Estimates for ideal, clean interfaces

NaBr(100)/VFeSb(110) junction
functional: estimated r²SCAN+rVV10
work of separation: 0.49 J/m²